Estimated by a model fitted to DFT

When PrHg(100) [Pm-3m] covered by TaB2(0001) [P6/mmm] is calculated with ML-estimated r2SCAN+rVV10, the separation work is 3.71 J/m^2.

We ran ML-estimated r2SCAN+rVV10 on R-3m MgCN2(11-20) on R-3c InF3(10-14) and found that its separation work is 1.6 J/m^2.

We ran ML-estimated r2SCAN+rVV10 on Mg2SiO4(100) [Pnma] covered by SrCaSi(100) [Pnma] and found that its separation work is 1.4 J/m^2.

We ran ML-estimated r2SCAN+rVV10 on Na2O(111) [Fm-3m] covered by Pt3Te4(0001) [R-3m] (remark: this method failed a lab check: work of separation) and found that its separation work is 0.49 J/m^2.

When Ni3P(101) [I-4] covered by Cu(111) [Fm-3m] is calculated with ML-estimated r2SCAN+rVV10, the separation work is 3.26 J/m^2.

We ran ML-estimated r2SCAN+rVV10 on Sr2In2O5(100) [Ima2] covered by InP(110) [F-43m] and found that its separation work is 2.28 J/m^2.

When NbO(100) [Pm-3m] covered by WC(10-11) [P-6m2] is calculated with ML-estimated r2SCAN+rVV10, the separation work is 4.4 J/m^2.

When Fd-3m TiW(110) [bcc (110)] on F-43m SiGe(110) is calculated with ML-estimated r2SCAN+rVV10 (remark: this method failed a lab check: work of separation), the separation work is 3.49 J/m^2.

We ran ML-estimated r2SCAN+rVV10 on Er2O2Se(0001) [P-3m1] covered by K(100) [Im-3m] (remark: this method failed a lab check: work of separation) and found that its separation work is 0.6 J/m^2.

We ran ML-estimated r2SCAN+rVV10 on TiGa3(001) [I4/mmm] covered by Hf3Te2(001) [I4/mmm] and found that its separation work is 1.34 J/m^2.

When AuZn(110) [Pm-3m] covered by CoSi2(110) [Fm-3m] is calculated with ML-estimated r2SCAN+rVV10, the separation work is 2.57 J/m^2.

We ran ML-estimated r2SCAN+rVV10 on PdTe2(0001) [P-3m1] covered by Na(100) [Im-3m] and found that its separation work is 1.17 J/m^2.

We ran ML-estimated r2SCAN+rVV10 on PtS(110) [P4_2/mmc] covered by FeCo(110) [Pm-3m] (remark: this method failed a lab check: work of separation) and found that its separation work is 2.6 J/m^2.

We ran ML-estimated r2SCAN+rVV10 on TaNi2(110) [I4/mmm] covered by Rh(110) [Fm-3m] and found that its separation work is 5.13 J/m^2.

We ran ML-estimated r2SCAN+rVV10 on Tl(0001) on top of calcium hexaboride-type YB6(111) (remark: this method has passed no lab check, and failed one on pairs that react) and found that its ideal work of separation (W_sep) is 0.74 J/m^2.

We ran ML-estimated r2SCAN+rVV10 on MoO2(101) [P4_2/mnm] covered by VIr3(110) [Pm-3m] and found that its separation work is 3.39 J/m^2.

When Pm-3m ZrIr3(100) on Pm-3n W(100) is calculated with ML-estimated r2SCAN+rVV10, the separation work is 6.2 J/m^2.

When Fm-3m VN(100) on Fm-3m CsF(100) is calculated with ML-estimated r2SCAN+rVV10 (remark: this method failed a lab check: work of separation), the separation work is 0.62 J/m^2.

When RuTe2(111) [Pa-3] covered by K2Pt(111) [Fm-3m] is calculated with ML-estimated r2SCAN+rVV10, the separation work is 1.1 J/m^2.

We ran ML-estimated r2SCAN+rVV10 on Bi2OS2(001) [P4/nmm] covered by SrPd5(0001) [P6/mmm] (remark: this method failed a lab check: work of separation) and found that its separation work is 1.53 J/m^2.

We ran ML-estimated r2SCAN+rVV10 on Pd20Te7(11-20) [R-3] covered by HoHg(100) [Pm-3m] and found that its separation work is 3.45 J/m^2.

When TmAu(100) [Pm-3m] covered by Nb4N5(001) [I4/m] is calculated with ML-estimated r2SCAN+rVV10, the separation work is 3.23 J/m^2.

When B6P(10-11) [R-3m] covered by SrN6(011) [Fddd] is calculated with ML-estimated r2SCAN+rVV10, the separation work is 1.56 J/m^2.

We ran ML-estimated r2SCAN+rVV10 on MgMoN2(10-10) [P6_3/mmc] covered by Ti3Al(20-21) [P6_3/mmc] (remark: this method failed a lab check: work of separation) and found that its separation work is 2.66 J/m^2.